Surrogate-model predictions

rutile SnO2, Al on Sn's site next to C on Sn's site; surrogate HSE06 (remark: shallow levels aren't counted); E_C − ε(+2/+1) 2.58 eV
wurtzite GaN, Na_Ga substitutional defect immediately neighbouring a single Li atom replacing Ga; ML-HSE06 (remark: shallow levels aren't counted); transition level below conduction band (-3/-4) 0.44 eV
α-quartz SiO2 in P3221, nearest-neighbour configuration of Ge on the Si sublattice and substitutional Lu on the Si site; estimated HSE06 (remark: shallow levels aren't counted); transition level below conduction band (+1/0) 7 eV
bixbyite In2O3, Sr replacing an In atom paired with an extra, interstitial Co atom; estimated HSE06 (remark: shallow levels aren't counted); energy of the +2/+1 transition below the conduction band bottom 1.41 eV
rutile (TiO2), Mo atom occupying a Ti site beside Ga in place of one O atom; ML-HSE06 (remark: shallow levels aren't counted); transition level below conduction band (+5/+3) 1.26 eV
monoclinic HfO2, nearest-neighbor pair of a Li atom at an interstitial site and Fe at a Hf site; ML-estimated HSE06 (remark: shallow levels aren't counted); energy of the +2/+1 transition below the conduction band bottom 5.3 eV
wurtzite AlN in P63mc, As at a N site next to Mn replacing an Al atom; estimated HSE06 (remark: shallow levels aren't counted); depth of the 0/-1 level below the CBM 2.59 eV
zinc blende SiGe, vanadium atom occupying a Si lattice site next to a P atom occupying a Si lattice site, an ordered alloy; ML-predicted hybrid DFT (HSE06) (remark: shallow levels aren't counted); (+1/0) defect level below the bottom of the conduction band 0.77 eV
cubic BN, Hf in place of one B atom paired with a K interstitial; surrogate HSE06 (remark: shallow levels aren't counted); 0/-1 transition level relative to the CBM (downward) 0 eV
monoclinic ZrO2, Sn at a Zr site next to an extra, interstitial C atom; ML-HSE06 (remark: shallow levels aren't counted); +2/+1 thermodynamic level below the CBM 2.36 eV
CaF2 in Fm-3m, Ba on Ca's site next to interstitial vanadium (V, which isn't a vacancy); surrogate DFT-HSE06 (remark: shallow levels aren't counted); charge-state transition level (2+/1+) under the CBM 4.16 eV
zinc-blende InP, P on In's site next to interstitial Cu; ML-predicted HSE06 (remark: shallow levels aren't counted); +3/+1 transition level relative to the CBM (downward) 0.96 eV
HfZrO4 in Pc, Ga_Hf-La_Zr pair, an ordered alloy; ML-HSE06 (remark: shallow levels aren't counted); +2/+1 level below the conduction band minimum 5.16 eV
zinc-blende ZnS in F-43m, Ta_Zn-Ta_Zn complex; surrogate HSE06 (remark: shallow levels aren't counted); CBM-referenced depth of ε(+1/0) 0.94 eV
HfSiO4 in I41/amd, Hf substituting for O in the first coordination shell of Cd occupying one Hf site; estimated HSE06 (remark: shallow levels aren't counted); +5/+4 level below the conduction band minimum 6.89 eV
4H-SiC, Ag on C's site next to N on C's site; ML-predicted HSE06 (remark: shallow levels aren't counted); -1/-2 level below the conduction band minimum 0.85 eV